ML-HSE06 + spin-orbit coupling predicts that the InAsSb (Sb fraction 0.0625)/Zn0.75Cd0.25Se0.9375Te0.0625 heterojunction on InP(110) (remark: this method failed a lab check) has a VBM of InAs0.9375Sb0.0625 relative to Zn0.75Cd0.25Se0.9375Te0.0625 of 1.0 eV.
ML-HSE06 + spin-orbit coupling predicts that the InAlP (In fraction 0.6875)/MgS heterojunction on In0.0815Ga0.9185As(001) (remark: this method failed a lab check) has a VBM of In0.6875Al0.3125P relative to MgS of 2.0 eV.
ML-HSE06 + spin-orbit coupling gives the AlGaP (Al fraction 0.6875)/Al0.6875Ga0.3125As0.0625P0.9375 heterojunction on GaAs0.5625P0.4375(001) (remark: this method failed a lab check) a VBM of Al0.6875Ga0.3125P relative to Al0.6875Ga0.3125As0.0625P0.9375 of 0.0 eV.
ML-HSE06 + spin-orbit coupling predicts that the GaSb/InAlSb (In fraction 0.75) heterojunction on InP(110) (remark: this method failed a lab check) has a VBM of GaSb relative to In0.75Al0.25Sb of -0.1 eV.
ML-HSE06 + spin-orbit coupling gives the GaAsSb (Sb fraction 0.875)/MgSe heterojunction on InP(001) (remark: this method failed a lab check) a VBM of GaAs0.125Sb0.875 relative to MgSe of 2.5 eV.
ML-HSE06 + spin-orbit coupling gives the GaAs/In0.4375Al0.5625As0.25P0.75 heterojunction on GaAs(001) (remark: this method failed a lab check) a VBM of GaAs relative to In0.4375Al0.5625As0.25P0.75 of 0.6 eV.
ML-HSE06 + spin-orbit coupling gives Hg0.625Zn0.375S/AlP on Ge(110) (remark: this method failed a lab check) a VBM of Hg0.625Zn0.375S relative to AlP of -0.1 eV.
ML-HSE06 + spin-orbit coupling gives the SiGe (Ge fraction 0.28125)/In0.375Al0.625P0.75Sb0.25 heterojunction on Al0.125Ga0.875As(110) (remark: this method failed a lab check) a VBM of Si0.71875Ge0.28125 relative to In0.375Al0.625P0.75Sb0.25 of 0.1 eV.
ML-HSE06 + spin-orbit coupling predicts that the MgSTe (Te fraction 0.1875)/Hg0.5Zn0.5Se0.3125Te0.6875 heterojunction on InAs(001) (remark: this method failed a lab check) has a VBM of MgS0.8125Te0.1875 relative to Hg0.5Zn0.5Se0.3125Te0.6875 of -1.2 eV.
ML-HSE06 + spin-orbit coupling predicts that the SiSn (Sn fraction 0.03125)/SiGe (Ge fraction 0.34375) heterojunction on Si0.25Ge0.75(001) (remark: this method failed a lab check) has a VBM of Si0.96875Sn0.03125 relative to Si0.65625Ge0.34375 of -0.1 eV.
ML-HSE06 + spin-orbit coupling gives the InAlAs (In fraction 0.25)/InAlP (In fraction 0.75) heterojunction on AlP(001) (remark: this method failed a lab check) a VBM of In0.25Al0.75As relative to In0.75Al0.25P of 0.2 eV.
ML-HSE06 + spin-orbit coupling predicts that the GaAsSb (Sb fraction 0.6875)/In0.375Al0.625As0.75P0.25 heterojunction on InP(001) (remark: this method failed a lab check) has a VBM of GaAs0.3125Sb0.6875 relative to In0.375Al0.625As0.75P0.25 of 0.9 eV.
ML-HSE06 + spin-orbit coupling predicts that GaAs0.4375Sb0.5625/Al0.375Ga0.625Sb on InP(110) (remark: this method failed a lab check) has a VBM of GaAs0.4375Sb0.5625 relative to Al0.375Ga0.625Sb of -0.3 eV.
ML-HSE06 + spin-orbit coupling gives the In0.625Al0.1875Ga0.1875As/InGaAs (In fraction 0.625) heterojunction on InP(001) (remark: this method failed a lab check) a VBM of In0.625Al0.1875Ga0.1875As relative to In0.625Ga0.375As of -0.1 eV.
ML-HSE06 + spin-orbit coupling predicts that the InGaAs (In fraction 0.1875)/ZnCdS (Zn fraction 0.125) heterojunction on GaAs(001) (remark: this method failed a lab check) has a VBM of In0.1875Ga0.8125As relative to Zn0.125Cd0.875S of 1.4 eV.
ML-HSE06 + spin-orbit coupling predicts that the AlAsSb (Sb fraction 0.1875)/In0.4375Al0.5625As0.75Sb0.25 heterojunction on InP(001) (remark: this method failed a lab check) has a VBM of AlAs0.8125Sb0.1875 relative to In0.4375Al0.5625As0.75Sb0.25 of -0.3 eV.
ML-HSE06 + spin-orbit coupling gives In0.6875Ga0.3125As0.375P0.625/Al0.4375Ga0.5625Sb on InP(001) (remark: this method failed a lab check) a VBM of In0.6875Ga0.3125As0.375P0.625 relative to Al0.4375Ga0.5625Sb of -0.9 eV.
ML-HSE06 + spin-orbit coupling predicts that the InAsP (P fraction 0.375)/In0.4375Ga0.5625As0.375Sb0.625 heterojunction on InP(001) (remark: this method failed a lab check) has a VBM of InAs0.625P0.375 relative to In0.4375Ga0.5625As0.375Sb0.625 of -0.7 eV.
ML-HSE06 + spin-orbit coupling gives In0.3125Ga0.6875As0.5625Sb0.4375/ZnTe on AlAs0.25Sb0.75(001) (remark: this method failed a lab check) a VBM of In0.3125Ga0.6875As0.5625Sb0.4375 relative to ZnTe of 0.5 eV.
ML-HSE06 + spin-orbit coupling predicts that the InAlN (In fraction 0.125)/In0.0625Al0.3125Ga0.625N heterojunction on Mg0.25Zn0.75O(0001) (remark: this method failed a lab check) has a VBM of In0.125Al0.875N relative to In0.0625Al0.3125Ga0.625N of -0.3 eV.
ML-HSE06 + spin-orbit coupling predicts that the In0.5Al0.375Ga0.125As/InAlAs (In fraction 0.5625) heterojunction on In0.625Al0.375As(001) (remark: this method failed a lab check) has a VBM of In0.5Al0.375Ga0.125As relative to In0.5625Al0.4375As of 0.1 eV.
ML-HSE06 + spin-orbit coupling predicts that In0.125Ga0.875As/GaAs0.625Sb0.375 on InP(110) (remark: this method failed a lab check) has a VBM of In0.125Ga0.875As relative to GaAs0.625Sb0.375 of -0.3 eV.
ML-HSE06 + spin-orbit coupling gives the Si0.28125Ge0.6875Sn0.03125/SiGe (Ge fraction 0.125) heterojunction on Si0.75Ge0.25(001) (remark: this method failed a lab check) a VBM of Si0.28125Ge0.6875Sn0.03125 relative to Si0.875Ge0.125 of 0.6 eV.
ML-HSE06 + spin-orbit coupling gives the SiGe (Ge fraction 0.875)/GaPSb (Sb fraction 0.3125) heterojunction on Si(110) (remark: this method failed a lab check) a VBM of Si0.125Ge0.875 relative to GaP0.6875Sb0.3125 of 0.3 eV.